Estimates for ideal, clean interfaces

| Formula | Method | Interfacial work of separation [J/m^2] |
|---|---|---|
| orthorhombic TaB (010)/tetragonal MoO2 (100) | ML-estimated r²SCAN+rVV10 | 3.55 |
| I41md NbAs(001) on P63/mmc Zr2InN(10-10) | ML-estimated r²SCAN+rVV10 | 2.02 |
| cubic NbO (100)/hexagonal PdTe (10-10) | ML-estimated r²SCAN+rVV10 | 2.57 |
| tetragonal MnAl (201)/tetragonal MnIr (110) | ML-estimated r²SCAN+rVV10 | 3.97 |